Estimated by a model fitted to DFT

{"formula": "In2O3", "sg": "Ia-3", "case": "interstitially diffusing Ta, q = +3, bixbyite", "xc": "ML-estimated r2SCAN", "kinetic barrier to long-range diffusion [eV]": 1.89}
{"formula": "WS2", "sg": "P63/mmc", "case": "Be interstitial in the +2 charge state, bulk 2H", "xc": "ML-predicted HSE06", "long-range migration barrier [eV]": 0.6}